Provenance: each value below was estimated by a machine-learned model emulating the named method, and none was calculated or measured. Some random noise has been added.

The table lists the ML-HSE06 binding energy E_b for neutral pair from neutral constituents (isolated defects minus complex) for a pair made of a substitutional F impurity at the O site and vanadium at an interstitial site in cubic In2O3 as about -0.94 eV.
For the E_b (neutral defects, positive = bound) for the (Cr_i + Ni_i) complex in zircon (ZrSiO4), the ML-HSE06 value is 0.9 eV.
For a system consisting of a niobium–manganese defect pair (Nb_Al–Mn_Al) in AlAs, the ML-HSE06 complex binding energy for neutral pair from neutral constituents (positive = bound) is about 0.9 eV.
The table lists the ML-HSE06 binding energy for neutral pair from neutral constituents (energy cost of separating the pair) for O-site Cl adjacent to La-site Cr in A-La2O3 as about 1.0 eV.
The ML-HSE06 value of the binding energy (positive if they attract) (between neutral defects) for Bi on O's site next to interstitial Hf in monoclinic ZrO2 (P21/c) is 2.5 eV.
For the Li_Si–Se_O complex in zircon-type O₄SiZr, ML-HSE06 gives the association energy (neutral pair from neutral constituents, energy released on pairing) as about 5.6 eV.
Density functional theory with ML-HSE06 puts the binding energy (positive if they attract) (between neutral defects) for Sr on B's site next to Zr on B's site in h-BN (P63/mmc) at 5.5 eV.
[ML-HSE06] The binding energy of the complex for neutral pair from neutral constituents (energy released on pairing) for Br on O's site next to H on O's site in alpha-SnO (P4/nmm) is 0.67 eV.
